Estimated by a model fitted to DFT

{"formula": "TmIn₃(100) on top of barium fluoride (110)", "xc": "ML-estimated r2SCAN+rVV10", "remark": "this method failed a lab check: work of separation", "work of interfacial separation [J m⁻²]": 0.7}
{"formula": "tantalum nitride (101̄0) [P6̄2m] on top of zinc metagermanate (0001)", "xc": "ML-estimated r2SCAN+rVV10", "remark": "this method failed a lab check: work of separation", "work of interfacial separation [J m⁻²]": 2.6}
{"formula": "aluminum(100) on top of magnesium molybdate (110)", "xc": "ML-estimated r2SCAN+rVV10", "remark": "this method failed a lab check: work of separation", "work of interfacial separation [J m⁻²]": 0.4}
{"formula": "NbPd₃(001) on top of sodium nitrate (112̄0)", "xc": "ML-estimated r2SCAN+rVV10", "remark": "this method failed a lab check: work of separation", "work of interfacial separation [J m⁻²]": 1.2}
{"formula": "dicobalt silicide (001) on top of cobalt digermanide (111)", "xc": "ML-estimated r2SCAN+rVV10", "work of interfacial separation [J m⁻²]": 3.2}
{"formula": "P63/mmc Nb2AlC(10-10) on P63/mmc Ti2AlN(10-10)", "xc": "ML-estimated r2SCAN+rVV10", "work of interfacial separation [J m⁻²]": 4.5}
{"formula": "hexagonal cobalt(0001) on top of tantalum oxynitride (111̄)", "xc": "ML-estimated r2SCAN+rVV10", "remark": "this method failed a lab check: work of separation", "work of interfacial separation [J m⁻²]": 2.1}
{"formula": "Fm-3m PbF2(110) on Fm-3m Cs2PbCl6(110)", "xc": "ML-estimated r2SCAN+rVV10", "work of interfacial separation [J m⁻²]": 0.2}